Machine-learning estimates, not calculations

With surrogate r2SCAN, we obtain for Ge interstitial carrying total charge +2 in LiTaO3 (rhombohedral) a migration barrier of 1.55 eV.
With ML-estimated HSE06, we obtain for the first-neighbour pair formed by O at an interstitial site and substitutional Sn on the Y site in cubic Y2O3 in Ia-3 (remark: shallow levels aren't counted) a E(-1/-3) − E_VBM of 4.37 eV.
With ML-estimated HSE06, we obtain for a nearest-neighbor pair of a Ge_Ti substitution and a C atom occupying an O site in anatase TiO2 a charge-conserving binding energy for C_O(-2) + Ge_Ti(0) → C_O–Ge_Ti(-2) of 0.39 eV.
Calculations on the +2 state of diffusing Ta interstitials in BAs in F-43m (zinc-blende) with estimated r2SCAN yield a long-range migration barrier of 2.69 eV.
With ML-estimated HSE06, we obtain for a complex of Br substituting for Si and N replacing a C atom in 4H-SiC (remark: shallow levels aren't counted) a thermodynamic charge transition level (+3/+2) from the valence band of 0.08 eV.
Calculations on a nearest-neighbor pair of In in place of one Zr atom and Al replacing a Zr atom in Hf0.5Zr0.5O2 in hafnia's polar orthorhombic form, with Hf and Zr in alternate (001) planes with ML-predicted HSE06 (remark: shallow levels aren't counted) yield a transition level above valence band (0/-2) of 1.46 eV.
Calculations on Ge on Mo's site next to P on S's site in bulk 2H-MoS2 with ML-HSE06 yield a pair binding energy (Ge_Mo(-2) + P_S(-1) → Ge_Mo–P_S(-3)) of -0.83 eV.
Calculations on the first-neighbour pair formed by W occupying one Zr site and a single Cd atom replacing Zr in m-ZrO2 with estimated HSE06 yield a binding energy associated with Cd_Zr(-2) + W_Zr(-1) → Cd_Zr–W_Zr(-3) of -0.18 eV.
With surrogate r2SCAN, we obtain for N in interstitial configuration in charge state -3 in garnet Y3Al5O12 a diffusion barrier of 1.37 eV.
With estimated HSE06, we obtain for La replacing a Hf atom paired with a Si atom occupying an O site in m-HfO2 (remark: shallow levels aren't counted) a transition level above valence band (-1/-2) of 3.78 eV.
Calculations on Ni at a site normally held by Ga adjacent to substitutional In on the Ga site in α-GaN with ML-predicted HSE06 yield a binding energy evaluated at the conduction band's bottom of -0.02 eV.
With estimated HSE06, we obtain for the B_Zn-Nb_Zn complex in wurtzite ZnO in P63mc (remark: shallow levels aren't counted) a +3/+2 ionization level above the VBM of 1.67 eV.
With ML-r2SCAN, we obtain for W atom at an interstitial site, q = +1 in ZnSe in F-43m (zinc-blende) a migration barrier of 0.89 eV.
Calculations on interstitial H beside Fe in place of one Ti atom in tetragonal SrTiO3 in I4/mcm with ML-predicted HSE06 (remark: shallow levels aren't counted) yield a transition level below conduction band (0/-1) of 0.41 eV.
Calculations on S substituting for O next to interstitial Co in bixbyite Sc2O3 with ML-estimated HSE06 yield a charge-conserving binding energy for S_O(+4) + Co_i(+2) → S_O–Co_i(+6) of -1.63 eV.
With ML-predicted r2SCAN, we obtain for vacancy-assisted F on Co sites (with V_Co) in CoSi2 in Fm-3m (fluorite-type) a migration enthalpy of 3.3 eV.
Calculations on the first-neighbour pair formed by one Se atom in place of a host O atom and one Lu atom in place of a host Si atom in low quartz (SiO2) with ML-predicted HSE06 (remark: shallow levels aren't counted) yield a +3/+2 thermodynamic level below the CBM of 6.99 eV.
With ML-HSE06, we obtain for substitutional O on the N sublattice beside substitutional Mn on the Si sublattice in β-Si3N4 (remark: shallow levels aren't counted) a transition level above valence band (-1/-3) of 5.19 eV.
Calculations on W-site O with an adjacent W vacancy in W in Im-3m (bcc) with ML-r2SCAN yield an activation energy for migration of 1.73 eV.
Calculations on Mg on C's site next to Sb on C's site in C in Fd-3m with ML-predicted HSE06 (remark: shallow levels aren't counted) yield a thermodynamic charge transition level (+1/0) from the valence band of 3.18 eV.
With ML-estimated r2SCAN, we obtain for vacancy-mediated Y diffusion in BeO in P63mc (wurtzite, on Be's site, paired with a vacancy of Be, charge -1) a migration barrier of 2.45 eV.
Calculations on Ta on the Al site beside a Ga atom occupying an Al site in 2H-AlN with ML-predicted HSE06 (remark: shallow levels aren't counted) yield a +2/+1 level below the conduction band minimum of 2.04 eV.
Calculations on Pd on the Si sublattice next to Ni at an interstitial site in diamond cubic Si with ML-estimated HSE06 yield a binding energy with the Fermi level at mid-gap of 0.5 eV.
With ML-predicted HSE06, we obtain for a complex of substitutional Be on the Ga sublattice and a Mo atom occupying a Ga site in β-Ga2O3 (remark: shallow levels aren't counted) a +1/0 thermodynamic level (from VBM) of 2.48 eV.